Estimated by a model fitted to DFT

According to ML-predicted r2SCAN, Ta interstitial carrying total charge 0 in SiC (3C) has a hopping barrier for long-range diffusion of 1.53 eV.